# Properties predicted by machine learning for known or invented materials

We ran ML-r²SCAN+rVV10 on KTa4Ti5Te12Se4 (Pmm2) and found that its bulk modulus K is 31.7 GPa.